{"formula": "Bi1 O2", "sg": "P21, monoclinic", "xc": "ML-r2SCAN+rVV10 shifted to the HSE06 gap", "Δn(589 nm)": 0.22}
{"formula": "Ga2HfBr6", "sg": "P-31m", "xc": "ML-r2SCAN+rVV10 shifted to the HSE06 gap", "Δn(589 nm)": 0.19}
{"formula": "SrScRhS4", "sg": "Pnma", "xc": "ML-r2SCAN+rVV10 shifted to the HSE06 gap", "Δn(589 nm)": 0.4}
{"formula": "Br6 K1 Li1 Pb2", "sg": "R3, rhombohedral", "xc": "ML-r2SCAN+rVV10 shifted to the HSE06 gap", "Δn(589 nm)": 0.04}
{"formula": "C1 F3 Na1 O3 S1", "sg": "P2/m, monoclinic", "xc": "ML-r2SCAN+rVV10 shifted to the HSE06 gap", "Δn(589 nm)": 0.04}
{"formula": "Br1 H1 O1 Ra1", "sg": "Pnma, orthorhombic", "xc": "ML-r2SCAN shifted to the HSE06 gap", "Δn(589 nm)": 0.016}
{"formula": "GaFe2AuN4", "sg": "P21", "xc": "an ML model of an independent-particle absorption spectrum (r2SCAN+rVV10, shifted to HSE06's gap)", "Δn(589 nm)": 0.5}
{"formula": "K1 Mo2 O8 Tb1", "sg": "Pbcn, orthorhombic", "xc": "ML-r2SCAN shifted to the HSE06 gap", "Δn(589 nm)": 0.03}
{"formula": "Al2 H1 Li1 O4", "sg": "R-3m, rhombohedral", "xc": "ML-r2SCAN shifted to the HSE06 gap", "Δn(589 nm)": 0.03}
{"formula": "RaLaF5", "sg": "C2/c", "xc": "ML-r2SCAN+U shifted to the HSE06 gap", "Δn(589 nm)": 0.017}
{"formula": "Ca2 Mn1 Te3", "sg": "Cmcm, orthorhombic", "xc": "ML-r2SCAN+rVV10 shifted to the HSE06 gap", "Δn(589 nm)": 0.07}
{"formula": "P2 S6 Th1", "sg": "Amm2, orthorhombic", "xc": "ML-r2SCAN shifted to the HSE06 gap", "Δn(589 nm)": 0.18}
{"formula": "Br3 Y2", "sg": "C2/m, monoclinic", "xc": "ML-r2SCAN+rVV10 shifted to the HSE06 gap", "Δn(589 nm)": 0.8}
{"formula": "Cr2 Na3 S6 Ti1", "sg": "C2/m, monoclinic", "xc": "ML-r2SCAN shifted to the HSE06 gap", "Δn(589 nm)": 0.7}
{"formula": "Tl6Te2Os3O19", "sg": "Pnma", "xc": "ML-r2SCAN shifted to the HSE06 gap", "Δn(589 nm)": 0.13}
{"formula": "C20H20Cl4MnN14", "sg": "P-1, triclinic", "xc": "ML-r2SCAN+rVV10 shifted to the HSE06 gap", "Δn(589 nm)": 0.3}
{"formula": "Ag1 Na1 Te2 Tl2", "sg": "P-3m1, trigonal", "xc": "ML-r2SCAN shifted to the HSE06 gap + SOC", "Δn(589 nm)": 0.5}
{"formula": "Mg9H10N2", "sg": "P21", "xc": "ML-r2SCAN+rVV10 shifted to the HSE06 gap", "Δn(589 nm)": 0.06}
{"formula": "MgSn2V2(AsO4)4", "sg": "P1", "xc": "ML-r2SCAN+U shifted to the HSE06 gap", "Δn(589 nm)": 0.14}
{"formula": "Ac1 B2 K3 O6", "sg": "P-3m1, trigonal", "xc": "ML-r2SCAN shifted to the HSE06 gap", "Δn(589 nm)": 0.03}
{"formula": "Cl5 Cs1 Pu1 S4 Sc1 Sr2", "sg": "P1, triclinic", "xc": "ML-r2SCAN+rVV10 shifted to the HSE06 gap", "Δn(589 nm)": 0.3}
{"formula": "Ca1 O8 W1 Zr2", "sg": "Cmmm, orthorhombic", "xc": "ML-r2SCAN shifted to the HSE06 gap", "Δn(589 nm)": 0.15}
{"formula": "Ca1 Ce2 N5 P1", "sg": "I4/mcm, tetragonal", "xc": "ML-r2SCAN shifted to the HSE06 gap", "Δn(589 nm)": 0.5}
{"formula": "Ga1 O5 Sr1 V1", "sg": "R-3, rhombohedral", "xc": "ML-r2SCAN shifted to the HSE06 gap", "Δn(589 nm)": 0.04}